{"formula": "HfZrTaVN6", "sg": "P1", "xc": "ML-r2SCAN", "shear modulus [GPa]": 109}